Machine-learning estimates, not calculations

Q: What does estimated r²SCAN+rVV10 give for the MoC(11-20)/V(110) interface?
A: The ideal work of separation (W_sep) is 5.8 J m-2.

Q: What does estimated r²SCAN+rVV10 give for the Nb3Au(100)/TaN(10-11) (P-62m) interface?
A: The ideal work of separation (W_sep) is 4 J m-2.

Q: What does estimated r²SCAN+rVV10 give for the AgScSe2(10-12)/KNdTe2(0001) interface?
A: The ideal work of separation (W_sep) is 0.4 J m-2.

Task: estimate the estimated r²SCAN+rVV10 result for the Fe(100)/Ti2AlN(10-10) interface.
Answer: ideal work of separation (W_sep) 2.7 J m-2

Task: estimate the estimated r²SCAN+rVV10 result for the NdTe(100)/TiW(100) [bcc (100)] interface.
Answer: ideal work of separation (W_sep) 2.2 J m-2

Q: What does estimated r²SCAN+rVV10 give for the Lu(0001)/CaSe(100) interface (remark: this method failed a lab check: work of separation)?
A: The ideal work of separation (W_sep) is 1.1 J m-2.

Q: What does estimated r²SCAN+rVV10 give for the KNbO3(100)/t-ZrO2(001) interface?
A: The ideal work of separation (W_sep) is 0.7 J m-2.

Task: estimate the estimated r²SCAN+rVV10 result for Immm V3B4(001) on Pnma LaYO3(001) (remark: this method failed a lab check: work of separation).
Answer: ideal work of separation (W_sep) 2.2 J m-2

Task: estimate the estimated r²SCAN+rVV10 result for the AlNbO4(20-1)/LiBr(100) interface.
Answer: ideal work of separation (W_sep) 0.6 J m-2

Q: What does estimated r²SCAN+rVV10 give for P63/mcm Zr5Al3C(10-10) on P-6m2 WC(10-11)?
A: The ideal work of separation (W_sep) is 3.8 J m-2.

Task: estimate the estimated r²SCAN+rVV10 result for the YNi2(100)/LuPd(110) interface.
Answer: ideal work of separation (W_sep) 2.9 J m-2

Task: estimate the estimated r²SCAN+rVV10 result for Pm-3m TiRu(100) on Fd-3m ZnFe2O4(100) (remark: this method failed a lab check: work of separation).
Answer: ideal work of separation (W_sep) 4.4 J m-2

Task: estimate the estimated r²SCAN+rVV10 result for the NiB(111)/Gd2BiO2(001) interface.
Answer: ideal work of separation (W_sep) 2.6 J m-2

Task: estimate the estimated r²SCAN+rVV10 result for the ScPt3(100)/AgScO2(0001) interface (remark: this method failed a lab check: work of separation).
Answer: ideal work of separation (W_sep) 2.2 J m-2

Q: What does estimated r²SCAN+rVV10 give for Pm-3m LaPb3(100) on P63/mmc Ti(0001)?
A: The ideal work of separation (W_sep) is 2.6 J m-2.

Task: estimate the estimated r²SCAN+rVV10 result for the LiO(10-10)/KErS2(10-14) interface.
Answer: ideal work of separation (W_sep) 0.7 J m-2

Task: estimate the estimated r²SCAN+rVV10 result for the Ta2C(01-11)/SnSe(010) (Cmcm) interface (remark: this method failed a lab check: work of separation).
Answer: ideal work of separation (W_sep) 1.7 J m-2

Q: What does estimated r²SCAN+rVV10 give for P41212 Ti5Si4(001) on R-3m CuGaO2(01-12) (remark: this method failed a lab check: work of separation)?
A: The ideal work of separation (W_sep) is 1.7 J m-2.

Q: What does estimated r²SCAN+rVV10 give for the TaRu(110)/hexagonal MoS2(0001) interface (remark: this method failed a lab check: work of separation)?
A: The ideal work of separation (W_sep) is 1.8 J m-2.

Task: estimate the estimated r²SCAN+rVV10 result for the GaP(100)/Cs2TeBr6(111) interface.
Answer: ideal work of separation (W_sep) 0.2 J m-2

Task: estimate the estimated r²SCAN+rVV10 result for the IrGe(011)/TlInTe2(100) interface (remark: this method failed a lab check: work of separation).
Answer: ideal work of separation (W_sep) 0.8 J m-2

Q: What does estimated r²SCAN+rVV10 give for Ibam Ti6Ge5(010) on Pbam Ru5Si3(010)?
A: The ideal work of separation (W_sep) is 4.3 J m-2.

Q: What does estimated r²SCAN+rVV10 give for the Sm(0001)/NbC(100) interface?
A: The ideal work of separation (W_sep) is 2.7 J m-2.

Q: What does estimated r²SCAN+rVV10 give for Fm-3m Ir2P(111) on Pnma Ca2Sn(001) (remark: this method failed a lab check: work of separation)?
A: The ideal work of separation (W_sep) is 2.5 J m-2.